ML estimates (not simulated directly).

ML-r2SCAN gives ZrO2 covered by AlTc (remark: a learned potential made the glass) a work of adhesion Wad for rigid separation of 2.42 J/m^2. ML-r2SCAN predicts that IrHf on amorphous HfO2 (remark: a learned potential made the glass) has a work of adhesion Wad for rigid separation of 3.70 J/m^2. ML-r2SCAN predicts that La3Au on amorphous HfSiO4 with 7 O/nm² between them (remark: a learned potential made the glass) has a work of adhesion Wad for rigid separation of 2.66 J/m^2. ML-r2SCAN predicts that HfSiO4 covered by GaZr (remark: a learned potential made the glass) has a work of adhesion Wad for rigid separation of 1.47 J/m^2. ML-r2SCAN predicts that Al2O3 covered by largely disordered TcZr (remark: a learned potential made the glass) has a work of adhesion Wad for rigid separation of 3.83 J/m^2. ML-r2SCAN predicts that SiO2 covered by Cd3Ta (remark: a learned potential made the glass) has a work of adhesion Wad for rigid separation of 0.18 J/m^2. ML-r2SCAN predicts that SiO2 covered by IrTl (remark: a learned potential made the glass) has a work of adhesion Wad for rigid separation of 0.10 J/m^2. ML-r2SCAN gives Al2O3 covered by TiZr, with 7 O/nm² at the interface (remark: a learned potential made the glass) a work of adhesion Wad for rigid separation of 2.49 J/m^2. ML-r2SCAN predicts that ZrO2 covered by Zr3Ag (remark: a learned potential made the glass) has a work of adhesion Wad for rigid separation of 3.60 J/m^2. ML-r2SCAN gives HfO2 covered by Nb3Cu (remark: a learned potential made the glass) a work of adhesion Wad for rigid separation of 2.58 J/m^2. ML-r2SCAN predicts that HfSiO4 covered by Zr3Hf (remark: a learned potential made the glass) has a work of adhesion Wad for rigid separation of 2.91 J/m^2. ML-r2SCAN gives Bi3V on amorphous SiO2 (remark: a learned potential made the glass) a work of adhesion Wad for rigid separation of 0.04 J/m^2. ML-r2SCAN gives Nb3Ir on amorphous SiO2 (remark: a learned potential made the glass) a work of adhesion Wad for rigid separation of 2.04 J/m^2. ML-r2SCAN gives Al2O3 covered by crystalline V3Hf (remark: a learned potential made the glass) a work of adhesion Wad for rigid separation of 3.93 J/m^2. ML-r2SCAN gives Al3Os on amorphous Al2O3 (remark: a learned potential made the glass) a work of adhesion Wad for rigid separation of 1.77 J/m^2. ML-r2SCAN gives Al3Be on amorphous ZrO2 (remark: a learned potential made the glass) a work of adhesion Wad for rigid separation of 2.31 J/m^2. ML-r2SCAN gives HfSiO4 covered by W3Ta (remark: a learned potential made the glass) a work of adhesion Wad for rigid separation of 2.01 J/m^2. ML-r2SCAN gives HfO2 covered by largely disordered AgTa, with 4.5 O/nm² at the interface (remark: a learned potential made the glass) a work of adhesion Wad for rigid separation of 3.11 J/m^2. ML-r2SCAN gives HfO2 covered by crystalline Ta3Ir, with 7 O/nm² at the interface (remark: a learned potential made the glass) a work of adhesion Wad for rigid separation of 3.16 J/m^2. ML-r2SCAN gives SiO2 covered by Pt3Sr (remark: a learned potential made the glass) a work of adhesion Wad for rigid separation of 1.25 J/m^2. ML-r2SCAN gives SiO2 covered by largely disordered PbPd (remark: a learned potential made the glass) a work of adhesion Wad for rigid separation of 0.08 J/m^2. ML-r2SCAN predicts that V3Cr on amorphous Al2O3 (remark: a learned potential made the glass) has a work of adhesion Wad for rigid separation of 2.96 J/m^2. ML-r2SCAN predicts that HfO2 covered by crystalline Ir3Ru (remark: a learned potential made the glass) has a work of adhesion Wad for rigid separation of 1.47 J/m^2. ML-r2SCAN predicts that W3Ta on amorphous ZrO2 with 7 O/nm² between them (remark: a learned potential made the glass) has a work of adhesion Wad for rigid separation of 3.10 J/m^2. ML-r2SCAN gives HfO2 covered by Ru3Ag (remark: a learned potential made the glass) a work of adhesion Wad for rigid separation of 1.04 J/m^2. ML-r2SCAN predicts that Pd3Co on amorphous Al2O3 (remark: a learned potential made the glass) has a work of adhesion Wad for rigid separation of 1.15 J/m^2. ML-r2SCAN gives Al2O3 covered by Hf3Ru, with 4.5 O/nm² at the interface (remark: a learned potential made the glass) a work of adhesion Wad for rigid separation of 3.16 J/m^2. ML-r2SCAN gives Al2O3 covered by crystalline AgTiN2, with 2 O/nm² at the interface (remark: a learned potential made the glass) a work of adhesion Wad for rigid separation of 2.46 J/m^2. ML-r2SCAN predicts that BaY on amorphous HfSiO4 with 2 O/nm² between them (remark: a learned potential made the glass) has a work of adhesion Wad for rigid separation of 2.64 J/m^2. ML-r2SCAN predicts that ZrO2 covered by Hf3Cu, with 2 O/nm² at the interface (remark: a learned potential made the glass) has a work of adhesion Wad for rigid separation of 4.26 J/m^2. ML-r2SCAN predicts that ZrO2 covered by largely disordered Au3Mg, with 4.5 O/nm² at the interface (remark: a learned potential made the glass) has a work of adhesion Wad for rigid separation of 3.84 J/m^2. ML-r2SCAN gives Al2O3 covered by Sb3Ta (remark: a learned potential made the glass) a work of adhesion Wad for rigid separation of 0.23 J/m^2.